Machine-learning estimates, not calculations

{"formula": "CdS(11-20) [P63mc] on a Si2CN4(100) [Aea2] substrate", "xc": "estimated r2SCAN+rVV10", "work of interfacial separation [J/m²]": 0.74}